1. Ca3TeO6 [#148]: ML-DFT (r2SCAN) electronic permittivity 3.21
2. CrN2F4 [#2]: ML-hybrid DFT (HSE06) electronic permittivity 2.18
3. K3NO4 [#62]: ML-HSE06, on the structure from r2SCAN electronic permittivity in HSE06 2.32
4. NiGeRuO5 [#216]: ML-hybrid DFT (HSE06) electronic permittivity 5.17
5. Ag2HgSiSe4 [I-42m]: ML-r2SCANh electronic permittivity 7.79
6. NbFeBa4O8 [#6]: ML-r2SCAN+U and HSE06 electronic permittivity 4.08
7. W2MoLi5O10 [#216]: ML-hybrid DFT (HSE06) electronic permittivity 4.23
8. Sr3Ir2H12 [P-3m1]: ML-hybrid DFT (HSE06) electronic permittivity 3.73